compound & functional & density [g/cm³] \\
\hline
melt-quenched amorphous Si$_{0.86}$Ta$_{0.14}$O$_{1.36}$N$_{0.48}$ & an ML model of a learned potential & 3.3 \\
amorphous Si82Sc18 oxynitride with 22% N & an ML model of a learned potential & 2.6 \\
melt-quenched amorphous Al$_2$O$_3$-Ta$_2$O$_5$-SiO$_2$-Y$_2$O$_3$ (molar ratio 28.7:23.8:36.1:11.5) & an ML model of a learned potential & 4.7 \\
melt-quenched amorphous Se$_{64}$Sb$_{25}$Ge$_7$Si$_4$ & an ML model of a learned potential & 4.7 \\